Estimates for ideal, clean interfaces

Formula & Functional & Remark & Work of separation [J/m²] \\
\hline
Im-3m Cr(111) on Fm-3m CoSi2(111) & ML-predicted r²SCAN+rVV10 & - & 3.7 \\
P21/c MoO2(100) on Cmcm TaB(111) & ML-predicted r²SCAN+rVV10 & - & 2.6 \\
P63/mmc Be(0001) on R-3 YI3(0001) & ML-predicted r²SCAN+rVV10 & this method failed a lab check: work of separation & 0.2 \\
face-centered cubic Ag(100)/rhombohedral CaCO3(10-14) interface & ML-predicted r²SCAN+rVV10 & this method failed a lab check: work of separation & 0.5 \\
CuAu(101) on Ti-ended Ti2SC(0001) (211 MAX structure) & ML-predicted r²SCAN+rVV10 & this method has passed no lab check, and failed one on pairs that react & 3.9 \\
I4/mmm ZrAl3(001) on P41212 MgAs4(100) & ML-predicted r²SCAN+rVV10 & this method failed a lab check: work of separation & 1.5 \\
hexagonal Mg(0001)/cubic ScPt3(111) interface & ML-predicted r²SCAN+rVV10 & - & 2.9 \\
fcc Cu(111)/hexagonal TiB2(0001) interface & ML-predicted r²SCAN+rVV10 & - & 4.5 \\